crystal & theory & remark & average cation CN \\
\hline
amorphous Mo46B36Zn18 oxide & ML-r²SCAN+rVV10 & a learned potential made the glass & 4.37 \\